# Values estimated by a neural network for real and hypothetical materials

When Mg3AgTe2 in P4/mmm, No. 123 is calculated with ML-r2SCAN meta-GGA, the volume-normalized absorption cross section of a small nanosphere in water (700–1350 nm) is 9.0 μm²/μm³.
When YCu8Zn4 in I4/mmm is calculated with ML-r2SCAN meta-GGA, the volume-normalized absorption cross section of a small nanosphere in water (700–1350 nm) is 2.38 μm²/μm³.
We ran ML-r2SCAN meta-GGA on ZrCZn2Pd in P4/mmm, No. 123 and found that its volume-normalized absorption cross section of a small nanosphere in water (700–1350 nm) is 6.78 μm²/μm³.
When Ca3La9InSn3Ir2 in P-62m is calculated with ML-r2SCAN meta-GGA, the volume-normalized absorption cross section of a small nanosphere in water (700–1350 nm) is 5.79 μm²/μm³.
When Hf8Cu9Si4W in P4/mmm, No. 123 is calculated with ML-r2SCAN meta-GGA, the volume-normalized absorption cross section of a small nanosphere in water (700–1350 nm) is 5.15 μm²/μm³.
When Zn5VMo6 in Immm, No. 71 is calculated with ML-r2SCAN meta-GGA, the volume-normalized absorption cross section of a small nanosphere in water (700–1350 nm) is 3.58 μm²/μm³.
When ZrIr2Cr3 in P4/mmm, No. 123 is calculated with ML-r2SCAN meta-GGA, the volume-normalized absorption cross section of a small nanosphere in water (700–1350 nm) is 3.93 μm²/μm³.
We ran ML-r2SCAN meta-GGA on Mg3GeIr4 in P4/mmm, No. 123 and found that its volume-normalized absorption cross section of a small nanosphere in water (700–1350 nm) is 8.26 μm²/μm³.
When MgCoSi in Pnma, No. 62 is calculated with ML-r2SCAN meta-GGA, the volume-normalized absorption cross section of a small nanosphere in water (700–1350 nm) is 5.42 μm²/μm³.
When Ba5Zn7GaAu2 in Cmcm is calculated with ML-r2SCAN meta-GGA, the volume-normalized absorption cross section of a small nanosphere in water (700–1350 nm) is 5.72 μm²/μm³.
We ran ML-r2SCAN meta-GGA on La2Pd4SbAs3 in P-4m2, No. 115 and found that its volume-normalized absorption cross section of a small nanosphere in water (700–1350 nm) is 8.25 μm²/μm³.
When PdPtCa in C2/m, No. 12 is calculated with ML-r2SCAN meta-GGA, the volume-normalized absorption cross section of a small nanosphere in water (700–1350 nm) is 5.22 μm²/μm³.
When Sc2Ni3Pd2 in P42/mmc, No. 131 is calculated with ML-r2SCAN meta-GGA, the volume-normalized absorption cross section of a small nanosphere in water (700–1350 nm) is 4.11 μm²/μm³.
We ran ML-r2SCAN meta-GGA on Hf2AlGaCo2Au3 in I4/mmm, No. 139 and found that its volume-normalized absorption cross section of a small nanosphere in water (700–1350 nm) is 5.23 μm²/μm³.
When MgNbNiIr in F-43m, No. 216 is calculated with ML-r2SCAN meta-GGA, the volume-normalized absorption cross section of a small nanosphere in water (700–1350 nm) is 4.22 μm²/μm³.
When Y7Ag6P6Pt in C2/m, No. 12 is calculated with ML-r2SCAN meta-GGA, the volume-normalized absorption cross section of a small nanosphere in water (700–1350 nm) is 6.53 μm²/μm³.
We ran ML-r2SCAN meta-GGA on MgZn2AgGa2 in P-3m1, No. 164 and found that its volume-normalized absorption cross section of a small nanosphere in water (700–1350 nm) is 2.31 μm²/μm³.
When Ca3RhN4 in C2/m is calculated with ML-r2SCAN meta-GGA, the volume-normalized absorption cross section of a small nanosphere in water (700–1350 nm) is 6.99 μm²/μm³.
When Hf3Mg2Ti3Cu5Ir4 in P4/nmm, No. 129 is calculated with ML-r2SCAN meta-GGA, the volume-normalized absorption cross section of a small nanosphere in water (700–1350 nm) is 4.85 μm²/μm³.
We ran ML-r2SCAN meta-GGA on YSeO in P4/nmm, No. 129 and found that its volume-normalized absorption cross section of a small nanosphere in water (700–1350 nm) is 2.00 μm²/μm³.
We ran ML-r2SCAN meta-GGA on TiPd4Sc3 in P4/mmm and found that its volume-normalized absorption cross section of a small nanosphere in water (700–1350 nm) is 6.65 μm²/μm³.
We ran ML-r2SCAN meta-GGA on Ti3PdO in I4/mcm, No. 140 and found that its volume-normalized absorption cross section of a small nanosphere in water (700–1350 nm) is 4.99 μm²/μm³.
We ran ML-r2SCAN meta-GGA on Ca2Ti17 in R-3m and found that its volume-normalized absorption cross section of a small nanosphere in water (700–1350 nm) is 4.46 μm²/μm³.
We ran ML-r2SCAN meta-GGA on CaPd10S2 in I-42m, No. 121 and found that its volume-normalized absorption cross section of a small nanosphere in water (700–1350 nm) is 5.63 μm²/μm³.